Learned estimates of DFT results for materials that may not exist (not calculations).

ML-r²SCAN+rVV10 predicts that Ti2IrTe6 (titanium iridium telluride) (#12) has an interband contribution to ε2 at 1.5 eV of 12.2.
ML-r²SCAN gives the Ti-Ir-Ga compound Ti3IrGa2 (#15) a position of the reflectivity dip of 438 nm.